Estimates, from a fitted model

For each compound: ML-estimated elastic constant c44 [GPa]; ML-estimated formation enthalpy [eV atom⁻¹]; ML-estimated highest optical mode frequency [cm⁻¹]; ML-estimated thermal conductivity k [W/mK]
Fe1 Hf22 | 43, -0.08, 164, 15.0
Ba4Li3NiF13 | 35, -3.61, 513, 2.17
MnInBi | 22, -0.10, 165, 6.4
Al<sub>0.67</sub>Ni<sub>0.33</sub> | 59, -0.46, 329, 91
O<sub>0.04</sub>Al<sub>0.96</sub> | 32, -0.17, 371, 116
Sb1 Se3 Tl3 | 9, -0.35, 204, 0.318
NiGe5 | 40, -0.09, 256, 27.1
S<sub>0.03</sub>O<sub>0.97</sub> | 2.7, 0.07, 1786, 1.90
hexagonal Mn<sub>2.24</sub>Sn<sub>1.76</sub> (#194) | 50, -0.08, 242, 5.3
O9 Ta2 Zn4 | 56, -2.42, 811, 3.33
Ti<sub>0.4</sub>Cr<sub>2.6</sub> | 100, 0.01, 379, 36.1
K3LiCr2O8 | 13, -2.08, 965, 1.76
Eu2 O13 Sn2 Te3 | 47, -2.03, 761, 2.99
As6 Ba1 Pd3 | 32, -0.53, 254, 6.8
H2 S2 Sr1 | 11, -1.10, 3087, 3.91
In2Al | 9, 0.01, 192, 96